According to ML-r2SCAN with hybrid band edges, amorphous Si0.6Al0.4O0.72N0.72 on Ge (remark: a learned potential made the glass; this method failed a lab check) has an electron barrier height of 3.1 eV.

According to ML-r2SCAN with hybrid band edges, the Ta0.9Hf0.1O2.45/4H-SiC interface (remark: a learned potential made the glass; this method failed a lab check) has an electron barrier height of 0.4 eV.

At the ML-r2SCAN with hybrid band edges level, the Hf0.7Lu0.3O1.85/ML MoS2 interface (remark: a learned potential made the glass; this method failed a lab check) shows an electron barrier height of 2.7 eV.

At the ML-r2SCAN with hybrid band edges level, the Dy0.6Ge0.4O1.7/4H-SiC interface (remark: a learned potential made the glass; this method failed a lab check; 4f levels left out) shows an electron barrier height of 0.2 eV.

At the ML-r2SCAN with hybrid band edges level, the LaScO3/ML MoS2 interface (remark: a learned potential made the glass; this method failed a lab check) shows an electron barrier height of 3.6 eV.

According to ML-r2SCAN with hybrid band edges, the Si0.8Hf0.2O1.45N0.36/ML WSe2 interface (remark: a learned potential made the glass; this method failed a lab check) has an electron barrier height of 1.8 eV.

At the ML-r2SCAN with hybrid band edges level, the Y2O3/Ge interface (remark: a learned potential made the glass; this method failed a lab check) shows an electron barrier height of 2.4 eV.

At the ML-r2SCAN with hybrid band edges level, the Ca0.5P0.5O1.5N0.17/ML MoS2 interface (remark: a learned potential made the glass; this method failed a lab check) shows an electron barrier height of 3.6 eV.

At the ML-r2SCAN with hybrid band edges level, amorphous Ti0.6Sn0.4O2 on GaN (remark: a learned potential made the glass; this method failed a lab check) shows an electron barrier height of 0.4 eV.

According to ML-r2SCAN with hybrid band edges, amorphous B0.8Hf0.2O1.6 on 3C-SiC (remark: a learned potential made the glass; this method failed a lab check) has an electron barrier height of 3.5 eV.

At the ML-r2SCAN with hybrid band edges level, the La0.5Ti0.5O1.5N0.17/Si3Ge interface (remark: a learned potential made the glass; this method failed a lab check) shows an electron barrier height of 1.3 eV.

According to ML-r2SCAN with hybrid band edges, the Al0.9In0.1O1.5/4H-SiC interface (remark: a learned potential made the glass; this method failed a lab check) has an electron barrier height of 0.0 eV.

At the ML-r2SCAN with hybrid band edges level, the GaBO3/InGaSb2 interface (remark: a learned potential made the glass; this method failed a lab check) shows an electron barrier height of 2.3 eV.

At the ML-r2SCAN with hybrid band edges level, the Al0.6Ta0.4O1.9/Si3Ge interface (remark: a learned potential made the glass; this method failed a lab check) shows an electron barrier height of 1.3 eV.

According to ML-r2SCAN with hybrid band edges, the Hf0.7Ge0.3O1.45N0.36/GaN interface (remark: a learned potential made the glass; this method failed a lab check) has an electron barrier height of 1.4 eV.

At the ML-r2SCAN with hybrid band edges level, the La0.6Lu0.4O1.5/ML WSe2 interface (remark: a learned potential made the glass; this method failed a lab check) shows an electron barrier height of 3.0 eV.

At the ML-r2SCAN with hybrid band edges level, the Dy0.8Al0.2O1.09N0.27/4H-SiC interface (remark: a learned potential made the glass; this method failed a lab check; 4f levels left out) shows an electron barrier height of 0.1 eV.

At the ML-r2SCAN with hybrid band edges level, the Nd0.9Al0.1O1.5/Ge interface (remark: a learned potential made the glass; this method failed a lab check; 4f levels left out) shows an electron barrier height of 2.6 eV.

At the ML-r2SCAN with hybrid band edges level, the Zr0.8Y0.2O1.9/ML MoSe2 interface (remark: a learned potential made the glass; this method failed a lab check) shows an electron barrier height of 1.8 eV.

At the ML-r2SCAN with hybrid band edges level, the Hf0.6B0.4O1.1N0.47/GaN interface (remark: a learned potential made the glass; this method failed a lab check) shows an electron barrier height of 1.9 eV.

At the ML-r2SCAN with hybrid band edges level, amorphous Hf0.9Er0.1O1.95 on GaN (remark: a learned potential made the glass; this method failed a lab check; 4f levels left out) shows an electron barrier height of 1.9 eV.

At the ML-r2SCAN with hybrid band edges level, the Al2O3/SiGe interface (remark: a learned potential made the glass; this method failed a lab check) shows an electron barrier height of 2.1 eV.

According to ML-r2SCAN with hybrid band edges, the P0.9Hf0.1O2.45/Ge7Sn interface (remark: a learned potential made the glass; this method failed a lab check) has an electron barrier height of 4.8 eV.

At the ML-r2SCAN with hybrid band edges level, the Tm2Zn2O5/GaN interface (remark: a learned potential made the glass; this method failed a lab check; 4f levels left out) shows an electron barrier height of 0.4 eV.